# A fitted model's guesses (not simulated directly)

ML-r2SCAN gives the ordered MgSe0.5S0.5(11-20) surface [R3m] an ionization potential of 6.41 eV.
ML-r2SCAN predicts that the (110) surface of AgCu2PS4 [Pmn21] has an ionization potential of 5.19 eV.